ML-DFT (r2SCAN) gives the Si (111)–NbNi₃ interface, with Sb segregated at the interface an interface energy of 0.20 J/m².

ML-r2SCAN+rVV10 predicts that rhombohedral Ra₂SbCl in R3̄m has a mean electron mass of 0.41 electron masses.

ML-DFT (r2SCAN) gives amorphous Si58Y28Li9Mo5 oxide (remark: a learned potential made the glass) a static dielectric constant of 8.4.

ML-r2SCAN+rVV10 predicts that non-crystalline H₈₈Si₁₂ (3.115 g/cc) (remark: a learned potential made the glass) has a formation energy of 0.14 eV/atom.